C18H18N2 (P-1)
functional: ML-r2SCAN meta-GGA
r2SCAN band gap without spin-orbit coupling: 3.12 eV